Estimates from a network trained on simulations for possibly hypothetical materials:

Calculations on the junction between β-In0.5Al1.5O3 and β-Ga1.5Al0.5O3 on β-Co2O3(−201) with an ML model of a dielectric-dependent hybrid + spin-orbit coupling (remark: this method failed a lab check) yield a valence band discontinuity ΔE_v (positive if higher in β-Al1.5In0.5O3) of -0.01 eV.